ML-HSE06 predicts that Ag on Bi's site in BiAsS3 (space group Pnma) (remark: further charges may be stable) has a charge-state transition level (+1/0) referenced to the VBM of 0.34 eV. ML-r2SCAN gives CaMg₂Pd₃ (space group P4/mmm) a rigidity modulus of 29.2 GPa. ML-r2SCAN with HSE06's shift gives a-SiO₂–Sc₂O₃ (94.7 mol% SiO₂, 5.3 mol% Sc₂O₃) (remark: a learned potential made the glass; this method failed a lab check) a predicted optical band gap Eg from the Tauc plot of 6.61 eV. ML-r2SCAN+rVV10 gives a-Ge₁₀Si₁₃Te₂₆Se₅₁ (at.%) (remark: a learned potential made the glass) a formation energy E_f of -0.18 eV per atom. ML-r2SCAN with HSE06 band edges gives VPt in contact with ZnO(101̄0) (remark: this method failed a lab check) an electron barrier height of -0.13 eV. ML-HSE06 gives AlOF (space group P3m1) an ε∞ of 2.25. ML-HSEsol predicts that MgEu₁₄AlO₂₄ (space group P1) has a predicted bandgap energy of 0.99 eV. ML-r2SCAN gives the (101̄2) facet of YRh₃ (space group P6₃/mmc) an E_surf of 2.01 J m-2. ML-r2SCAN predicts that KBaHf₆N₉ (space group P312) has an E_f of -1.71 eV per atom. an ML model of a dielectric-dependent hybrid with spin–orbit coupling predicts that LaScO3/BaSnO3 on LaInO3(001) (remark: this method failed a lab check) has a band offset VBM(LaScO₃) − VBM(BaSnO₃) of 0.47 eV. ML-HSE06 with spin–orbit coupling predicts that InP/In0.5625Al0.4375Sb on InSb(001) (remark: this method failed a lab check) has a band offset CBM(In₀.₅₆₂₅Al₀.₄₃₇₅Sb) − CBM(InP) of 0.86 eV. ML-r2SCAN gives Y₂GaSi₂Ni₁₂Sn₂ (space group P4/n) an intrinsic resistivity at 300 K of 35.0 μΩ·cm. ML-r2SCAN on a learned potential's paths gives Si migration by the vacancy mechanism in MnAlSi (space group C2/c) (path: the easiest) an Em of 1.04 eV. ML-HSE06 gives Cs₂CrNp₃O₁₂ (space group R3̄m) a predicted bandgap energy of 2.20 eV. ML-r2SCAN+rVV10 gives Mg₇Au₂Al (space group P4/mmm) an E_f of -0.28 eV per atom. ML-r2SCAN+U gives Ca₂Fe₂SbRh₁₅O₃₀ (space group P2₁/m) (remark: without LO-TO splitting) a maximum zone-center phonon frequency (no LO-TO splitting) of 702 cm⁻¹.